Neural-network predictions for possibly hypothetical materials.

[ML-r2SCAN+rVV10] tetragonal CaMoO4(001) covered by rhombohedral Ge4As2Te7(0001) (remark: this method failed a lab check): ideal work of separation = 0.28 J/m^2
[ML-DFT (r2SCAN)] CuMg2NiS4 (I-42m, tetragonal), neutral V_Cu defect, Cu-rich: ΔEf = 1.80 eV
[ML-r2SCAN+rVV10 with HSE06 band edges] Pca21 HfO2(100) on R-3m CuAlO2(11-20), fit 2: band offset VBM(HfO2) − VBM(CuAlO2) = -2.51 eV
[ML-r2SCAN+rVV10] bilayer of Mg2Tl2Se5 (remark: this method failed a lab check): W_sep = 0.284 J/m^2
[ML-r2SCAN+rVV10] monolayer Sb2Te3 on Y(10-10): unrelaxed work of separation W_sep = 4.77 J/m^2
[ML-r2SCAN+rVV10] Ni(001)/lithium niobate-structured LiTaO3(10−10) interface (remark: this method failed a lab check): ideal work of separation = 1.50 J/m^2
[ML-hybrid DFT (HSE06)] non-crystalline Sr14.4Si12.2Ta6.1Al5.3O62 (remark: a learned potential made the glass): predicted electronic gap counting tail states = 5.29 eV
[ML-hybrid DFT (HSE06)] C6H8N4S (P21/c): ε∞ = 2.98
[ML-hybrid DFT (HSE06)] Na2Si2O5 (I41), (120) surface, from the bulk band edges: ionization energy = 7.76 eV
[ML-r2SCAN+rVV10] amorphous Al78As22 oxynitride with 8% N (remark: a learned potential made the glass): mass density = 3.61 g/cm^3
[ML-r2SCAN+rVV10] RbNa2Gd6TlCl19 (P1, triclinic): me* = 21.7 m_0
[ML-r2SCAN+rVV10 with HSE06 band edges] rhombohedral LiPb(11-20)/tetragonal Ca4Sb2O(001) interface (remark: this method failed a lab check): n-type Schottky barrier = 0.55 eV
[ML-DFT (r2SCAN)] Y8Sc6Sn6IrO8 (I4mm, tetragonal): bulk modulus B0 = 95 GPa
[ML-hybrid DFT (HSE06)] Sn5AsTe4 (I4/mmm, tetragonal): predicted E_gap = 0.00 eV
[ML-DFT (r2SCAN)] Cu2PtAl (I-4m2, tetragonal): average linear thermal expansion coefficient at 300 K = 12.5 ×10⁻⁶ K⁻¹
[ML-r2SCAN+rVV10] monolayer WSe2 on NbSe2: unrelaxed work of separation W_sep = 0.32 J/m^2
[an ML model of a learned potential] non-crystalline La18.3Sr15.4Si7.9O58.5: mass density = 4.95 g/cm^3
[an ML model of a learned potential] non-crystalline germanium-tellurium-sulfur (36 at.% Ge, 20 at.% Te and 44 at.% S): mass density = 3.70 g/cm^3
[ML-HSE06+D3] RuO3 (P21/c, monoclinic): heat of formation = -0.68 eV/atom
[ML-DFT (r2SCAN)] CdTe(110) covered by Ti2Ga: interface energy = 0.69 J/m^2
[ML-r2SCAN+rVV10] TiAl(101)/FeB-structured ZrSi(210) interface (remark: this method failed a lab check): ideal work of separation = 2.97 J/m^2
[ML-r2SCAN+rVV10] P63/mmc Sm(0001) on Pm-3m SrTl(111) (remark: this method failed a lab check): ideal work of separation = 1.81 J/m^2
[ML-HSE06+D3] Rb4Y3ScS8 (R-3m, rhombohedral): predicted E_gap = 3.07 eV
[ML-HSE06 + SOC] In0.75Al0.1875Ga0.0625As/In0.5Al0.4375Ga0.0625As0.875Sb0.125 heterojunction, pseudomorphic on InP(110) (remark: this method failed a lab check): band offset VBM(In0.75Al0.1875Ga0.0625As) − VBM(In0.5Al0.4375Ga0.0625As0.875Sb0.125) = 0.02 eV
[ML-r2SCAN, quasi-harmonic to first order] Zr2RhSb3 (P-4m2): r²SCAN orientation-averaged coefficient of linear thermal expansion at 300 K = 10.1 ×10⁻⁶ K⁻¹
[ML-HSE06 + SOC] Al0.5Ga0.5Sb/In0.625Al0.1875Ga0.1875As0.875Sb0.125 on GaSb(001) (remark: this method failed a lab check): band offset VBM(Al0.5Ga0.5Sb) − VBM(In0.625Al0.1875Ga0.1875As0.875Sb0.125) = 0.27 eV
[ML-r2SCAN+rVV10, quasi-harmonic to first order] Ba4Zr4In23Ni2 (P1, triclinic): r²SCAN orientation-averaged coefficient of linear thermal expansion at 300 K = 15.0 ×10⁻⁶ K⁻¹
[ML-DFT (r2SCAN)] non-crystalline Al28.8Te8.1Y1.5O61.6 (remark: a learned potential made the glass): energy of formation = -2.77 eV/atom
[ML-HSE06 + SOC] In0.8125Al0.1875As0.625P0.375/InAs heterojunction, pseudomorphic on GaAs(001) (remark: this method failed a lab check): band offset CBM(InAs) − CBM(In0.8125Al0.1875As0.625P0.375) = -0.45 eV
[ML-r2SCAN+rVV10] bilayer of LuONi (remark: this method failed a lab check): W_sep = 0.438 J/m^2
[ML-r2SCAN, from the Fermi surface] Nb2CBi (P21/c): average plasma frequency ωp = 3.98 eV
[ML-DFT (r2SCAN)] NiCu8 (P-3m1), (01-12) surface: electron work function = 4.70 eV